# Learned estimates of DFT results for known or invented materials (not calculations)

Task: estimate the ML-HSE06 result for KTmAgO2 [Cmce] (remark: 4f levels left out).
Answer: estimated bandgap 0.00 eV

Task: estimate the ML-HSE06 result for trigonal Ac$_{3}$AlSe$_{4}$ [P3m1].
Answer: estimated bandgap 0.51 eV

Task: estimate the ML-HSE06 result for ZnMn5Cl12 [C2/m].
Answer: estimated bandgap 4.79 eV

Q: What does ML-HSE06 give for monoclinic RbC$_{6}$LiO$_{4}$Br$_{2}$·2H$_{2}$O [P2$_{1}$/c]?
A: The estimated bandgap is 2.22 eV.

Q: What does ML-HSE06 give for monoclinic ordered Cs$_{0.5}$K$_{0.5}$Sr$_{2}$PuO$_{6}$ [Pc]?
A: The estimated bandgap is 3.31 eV.

Task: estimate the ML model of an optimally tuned hybrid with spin-orbit coupling result for rhombohedral SrTaSbO$_{6}$ [R3].
Answer: estimated bandgap 6.03 eV

Task: estimate the ML-HSE06 result for orthorhombic Al$_{3}$CuBr$_{4}$Cl$_{4}$ [Cmcm].
Answer: estimated bandgap 4.29 eV

Q: What does ML-HSE06 give for monoclinic Tl(HF)$_{2}$(SbF$_{6}$)F$_{2}$ [P2$_{1}$/c]?
A: The estimated bandgap is 4.86 eV.

Q: What does ML-HSE06 give for rhombohedral La$_{8}$GeSe$_{4}$S$_{3}$ [R$\bar{3}$m]?
A: The estimated bandgap is 0.00 eV.

Q: What does ML-HSE06 give for tetragonal Cs$_{2}$MgF$_{4}$ [I4/mmm]?
A: The estimated bandgap is 8.38 eV.

Q: What does ML-HSE06 give for monoclinic Rb$_{4}$P$_{2}$S$_{6}$ [P2$_{1}$/c]?
A: The estimated bandgap is 3.99 eV.

Task: estimate the ML-HSE06 result for trigonal Y$_{3}$PtSe$_{2}$ [P$\bar{3}$m1].
Answer: estimated bandgap 0.00 eV

Task: estimate the ML-HSE06 result for orthorhombic Cr$_{2}$GeO$_{4}$F$_{2}$ [Pnma].
Answer: estimated bandgap 4.90 eV

Task: estimate the ML-DD-r2SCANH with spin-orbit coupling result for orthorhombic Cs$_{2}$TiSeS$_{2}$ [Cmcm].
Answer: estimated bandgap 2.76 eV

Task: estimate the ML-HSE06 result for triclinic AgBiNiO$_{5}$ [P$\bar{1}$].
Answer: estimated bandgap 0.97 eV

Task: estimate the ML-HSE06 result for triclinic ZnWSiN$_{4}$ [P$\bar{1}$].
Answer: estimated bandgap 2.97 eV